ML-r2SCAN+rVV10 shifted to the HSE06 gap predicts that LaTeI [Pmmn] has a birefringence (λ = 589 nm) of 0.30.
ML-r2SCAN shifted to the HSE06 gap predicts that SrTa₄O₁₁ [P6₃22] has a birefringence (λ = 589 nm) of 0.070.
ML-r2SCAN+rVV10 shifted to the HSE06 gap gives Na₂NpSe₃ [C2/m] a birefringence (λ = 589 nm) of 0.29.
ML-r2SCAN+rVV10 shifted to the HSE06 gap gives C₁₅H₁₃I₂ClSe₂O₃ [P1̄] a birefringence (λ = 589 nm) of 0.64.
ML-r2SCAN shifted to the HSE06 gap gives BaP₄ [P2₁/c] a birefringence (λ = 589 nm) of 0.45.
ML-r2SCAN shifted to the HSE06 gap gives MgGa2SeS6 [C2/c] a birefringence (λ = 589 nm) of 0.34.
ML-r2SCAN shifted to the HSE06 gap predicts that Sr₂SiO₄ [Pbca] has a birefringence (λ = 589 nm) of 0.0125.
ML-r2SCAN+rVV10 shifted to the HSE06 gap predicts that Sr₄N₂ICl [R3̄m] has a birefringence (λ = 589 nm) of 0.032.
ML-r2SCAN shifted to the HSE06 gap gives RbKNa₂Li₁₂Sn₄O₁₆ [P3] a birefringence (λ = 589 nm) of 0.0147.
ML-r2SCAN+rVV10 shifted to the HSE06 gap gives BaCeAg₂Br₈ [P1̄] a birefringence (λ = 589 nm) of 0.49.
ML-r2SCAN+rVV10 shifted to the HSE06 gap predicts that CsBa₇Sb₃As₂ [P1] has a birefringence (λ = 589 nm) of 0.25.
ML-r2SCAN shifted to the HSE06 gap predicts that RaCa2(PO4)2 [P321] has a birefringence (λ = 589 nm) of 0.0097.
ML-r2SCAN+rVV10 shifted to the HSE06 gap gives FrRbNaAs [P-3m1] a birefringence (λ = 589 nm) of 0.26.
ML-r2SCAN+rVV10 shifted to the HSE06 gap gives Cs₂OsBr₂F₄ [Fmmm] a birefringence (λ = 589 nm) of 0.172.
ML-r2SCAN shifted to the HSE06 gap predicts that Sr₂ScGaSe₅ [Cmc2₁] has a birefringence (λ = 589 nm) of 0.113.
ML-r2SCAN shifted to the HSE06 gap predicts that MgAl₂ZnSnTeO₁₀ [P1̄] has a birefringence (λ = 589 nm) of 0.052.
ML-r2SCAN shifted to the HSE06 gap predicts that ScO(OH) [P21/m] has a birefringence (λ = 589 nm) of 0.068.
ML-r2SCAN+U shifted to the HSE06 gap gives NaGdZnWO₆ [P2₁] a birefringence (λ = 589 nm) of 0.043.
ML-r2SCAN shifted to the HSE06 gap + SOC gives Al₂Sb₄Te₄S₅ [Cm] a birefringence (λ = 589 nm) of 1.11.
ML-r2SCAN+U shifted to the HSE06 gap predicts that MnV₃O₉ [C2/c] has a birefringence (λ = 589 nm) of 0.123.
ML-r2SCAN shifted to the HSE06 gap predicts that Pb2Ge(TeO3)4 [P21/c] has a birefringence (λ = 589 nm) of 0.079.
an ML model of an independent-particle absorption spectrum (r2SCAN, shifted to HSE06's gap) predicts that Ba₄Zn₃H₁₄ [P6̄2m] has a birefringence (λ = 589 nm) of 0.031.
ML-r2SCAN shifted to the HSE06 gap predicts that Dy₂O₂(CO₃) [Cmcm] has a birefringence (λ = 589 nm) of 0.095.
ML-r2SCAN shifted to the HSE06 gap predicts that Na₂Cr₂SnSe₆ [C2/m] has a birefringence (λ = 589 nm) of 0.74.
ML-r2SCAN+U shifted to the HSE06 gap predicts that Mn₃HfO₈ [P6₃mc] has a birefringence (λ = 589 nm) of 0.151.
ML-r2SCAN+rVV10 shifted to the HSE06 gap predicts that K₂PbUTe₄ [P2/m] has a birefringence (λ = 589 nm) of 0.62.
ML-r2SCAN+rVV10 shifted to the HSE06 gap predicts that LiCdAlTe₃ [P4/ncc] has a birefringence (λ = 589 nm) of 0.053.
ML-r2SCAN shifted to the HSE06 gap predicts that NaBO2 [P21/c] has a birefringence (λ = 589 nm) of 0.069.
ML-r2SCAN shifted to the HSE06 gap predicts that SrMgAsH [P3m1] has a birefringence (λ = 589 nm) of 0.113.
ML-r2SCAN+U shifted to the HSE06 gap gives Tl2Ti5O11 [C2/m] a birefringence (λ = 589 nm) of 0.079.
ML-r2SCAN+rVV10 shifted to the HSE06 gap gives BaCa₈As₆ [R3̄] a birefringence (λ = 589 nm) of 0.128.
ML-r2SCAN+rVV10 shifted to the HSE06 gap gives NaPuCd₂I₈ [P1̄] a birefringence (λ = 589 nm) of 0.069.